Rough figures, taken from calculations and perturbed at random

Crystal; Space group; System; Method; Remark; Result
monoclinic HfO2; -; C on O's site next to Ca on Hf's site; approximate HSE06; -; defect-pair binding energy for C_O(-2) + Ca_Hf(-2) → C_O–Ca_Hf(-4) -1.73 eV
zinc-blende GaAs; -; complex of O substituting for As and a Zn atom occupying a Ga site; approximate HSE06; -; stabilization energy of the pair in O_As(+1) + Zn_Ga(-1) → O_As–Zn_Ga(0) 1.47 eV
wurtzite GaN; -; Cd_Ga-Li_i complex; approximate HSE06; -; complex binding energy for total charge 0 0.72 eV
h-BN; -; C atom occupying a N site next to C at a N site; approximate HSE06; -; Fermi-level-dependent binding energy at mid-gap -0.06 eV
B4 ZnO; -; nearest-neighbor pair of a H atom at an interstitial site and a vacant O site; approximate HSE06; the atom fills the vacancy; energy released by the reaction v_O(0) + H_i(+1) → v_O–H_i(+1) 0.61 eV
orthorhombic Si2N2O; -; complex of a vacant Si site and interstitial H; approximate HSE06; "the host may rearrange around v_Si–H_i(-1); the host may rearrange around v_Si(-2); v_Si can rearrange into a lower defect"; binding energy for v_Si(-2) + H_i(+1) → v_Si–H_i(-1) 3.64 eV
periclase (MgO); -; Ga_Mg-Ti_Mg pair; approximate HSE06; -; binding energy (positive if they attract) (Ga_Mg(-1) + Ti_Mg(0) → Ga_Mg–Ti_Mg(-1)) 0.01 eV
InGaZnO4; P2/m; nearest-neighbour pair of the Al_Ga substitutional defect and N on the O sublattice, an ordered alloy; approximate HSE06; "Al_Ga–N_O(+4) has rearranged away from the named sites; Al_Ga–N_O(+4) may not be converged; N_O(+4) may not be converged"; fixed-charge binding energy for Al_Ga(0) + N_O(+4) → Al_Ga–N_O(+4) 0.12 eV
diamond; -; Si on C's site next to interstitial H; approximate HSE06; Si_C–H_i(0) is lower with its parts further apart; binding energy of the 0 complex -0.29 eV
diamond cubic Si; Fd-3m; substitutional Te on the Si site as a nearest neighbour of the Al-on-Si substitution; approximate HSE06; -; binding energy of the neutral pair 1.91 eV
monoclinic ZrO2; P21/c; Al at a Zr site next to a Ca_Zr substitution; approximate HSE06; "the host may rearrange around Al_Zr–Ca_Zr(0); the host may rearrange around Ca_Zr(0)"; stabilization energy of the pair in Al_Zr(0) + Ca_Zr(0) → Al_Zr–Ca_Zr(0) 1.35 eV
zinc-blende InP; -; N substituting for P directly beside substitutional Sn on the In site; approximate HSE06; -; binding energy for all-neutral constituents -0.48 eV
α-CaF2; -; nearest-neighbour configuration of Y occupying one Ca site and one Na atom in place of a host Ca atom; approximate HSE06; -; binding energy (Fermi level at the host's own trapped hole's level) 0.06 eV
beta-Ga2O3; -; Al at a site normally held by Ga as a nearest neighbour of Ga at an interstitial site; approximate HSE06; -; binding energy evaluated at the host's own trapped hole's level 0.35 eV
litharge-type SnO; -; nearest-neighbour configuration of In occupying one Sn site and In occupying one Sn site; approximate HSE06; -; binding energy (attraction positive) for In_Sn(-1) + In_Sn(-1) + h⁺ → In_Sn–In_Sn(-1) 0.44 eV
bixbyite In2O3; -; Ga on In's site next to Ga on In's site; approximate HSE06; -; complex binding energy for total charge +1 0.36 eV